Machine-learning estimates, not calculations

C [Fd-3m], interstitial Li next to interstitial vanadium (V, which isn't a vacancy) by surrogate HSE -> binding energy E_b (Fermi energy at the valence band edge, positive if bound) -1 eV
anatase (TiO2), Mo_Ti substitutional defect paired with the C-on-Ti substitution at nearest-neighbour distance by ML-HSE06 (remark: shallow levels aren't counted) -> CBM-referenced depth of ε(+2/+1) 0.61 eV
monoclinic HfO2, C on Hf's site next to S on O's site by ML-estimated HSE06 -> neutral binding energy 2.68 eV
bulk 2H-MoS2, F substituting for S paired with substitutional Sc on the Mo sublattice by ML-predicted HSE06 -> charge-neutral pair binding energy 1.99 eV